At the ML-r2SCAN+rVV10 level, amorphous B76Nb24 oxide (remark: a learned potential made the glass) shows a Young's modulus of 41.7 GPa.